compound	symmetry	method	min. plasma freq. [eV]
hexagonal BaNa2	P63/mmc	ML-DFT-r2SCAN	1.51
hexagonal Mg8Nb3Sc16Tb6	P6/mmm	ML-DFT-r2SCAN	1.26
rhombohedral Al3Fe	R-3m	ML-DFT-r2SCAN	1.36
hexagonal CGeNb2	P63/mmc	ML-DFT-r2SCAN	4.37
tetragonal AgBa2NP	P4/mmm	ML-DFT-r2SCAN	1.36
monoclinic AsPd8Sb2	C2/m	ML-DFT-r2SCAN	3.24
Sr5Ir2Pd	I4/mcm	ML-DFT-r2SCAN	1.74
tetragonal Ga3Ge	P42/mnm	ML-DFT-r2SCAN	3.99
Sr8Au2P	C2/m	ML-r2SCAN+rVV10	1.57
orthorhombic CoHf2Zr	Cmcm	ML-DFT-r2SCAN	2.20
trigonal Ag3Ni2	P-3m1	ML-DFT-r2SCAN	5.15
orthorhombic CaP2Pd5	Immm	ML-DFT-r2SCAN	3.01
orthorhombic Al9Ge2Sr3	Immm	ML-DFT-r2SCAN	3.55
monoclinic C3Mo2Zr2	C2/m	ML-DFT-r2SCAN	3.40
orthorhombic CaCu10La	Pmmm	ML-DFT-r2SCAN	3.66
orthorhombic Ca2In16Pt9	Immm	ML-DFT-r2SCAN	2.90
rhombohedral CMgMn2	R-3m	ML-DFT-r2SCAN	1.79
orthorhombic Ca3In4La4Sr	Pnma	ML-DFT-r2SCAN	0.47
triclinic As11La6Sb9Te9	P1	ML-r2SCAN+rVV10	0.25
tetragonal Ca2Ir3NiZn4	P-4m2	ML-DFT-r2SCAN	2.68
tetragonal MnPd4PtSi	P4/mmm	ML-DFT-r2SCAN	4.85
Cs2V6MoF22	R-3m	ML-r2SCAN+U	0.04
rhombohedral Co3SbSr2	R-3m	ML-DFT-r2SCAN	2.25
MgSc4AlGa2B9	Pccm	ML-DFT-r2SCAN	2.08